Estimates for ideal, clean interfaces

LiI (100) with a cubic TaN (100) overlayer | ML-predicted r²SCAN+rVV10 (remark: this method failed a lab check: work of separation) | work of separation 0.51 J m-2
MgCN₂ (011̄2) with a NiTe₂ (0001) overlayer | ML-predicted r²SCAN+rVV10 (remark: this method failed a lab check: work of separation) | work of separation 0.35 J m-2
TiN (100) with a RuAl (111) overlayer | ML-predicted r²SCAN+rVV10 | work of separation 2.92 J m-2
BaBr₂ (100) with a ZnO₂H₂ (001) overlayer | ML-predicted r²SCAN+rVV10 | work of separation 0.88 J m-2
VRh₃ (110) with a Mg (101̄0) overlayer | ML-predicted r²SCAN+rVV10 | work of separation 3.47 J m-2
HfSiO₄ (110) with a MoSi₂ (001) overlayer | ML-predicted r²SCAN+rVV10 (remark: this method failed a lab check: work of separation) | work of separation 1.08 J m-2
P63/mmc Ti3AlC2(0001) on I4/mmm NbPd3(001) | ML-predicted r²SCAN+rVV10 | work of separation 4.74 J m-2
SrRuO₃ (010) with a LaRu₂ (100) overlayer | ML-predicted r²SCAN+rVV10 | work of separation 4.11 J m-2
SiO₂ (101) [I4̄2d] with an YAg (111) overlayer | ML-predicted r²SCAN+rVV10 (remark: this method failed a lab check: work of separation) | work of separation 2.82 J m-2
NiSi (001) with a PdHg (101) overlayer | ML-predicted r²SCAN+rVV10 | work of separation 2.47 J m-2
Pt₃Sn (111) on top of NaCl (001) | ML-predicted r²SCAN+rVV10 (remark: this method failed a lab check: a work of adhesion's change between two substrates) | work of separation 0.39 J m-2
BeO (112̄0) with a Pd₃Sn (111) overlayer | ML-predicted r²SCAN+rVV10 (remark: this method failed a lab check: work of separation) | work of separation 0.62 J m-2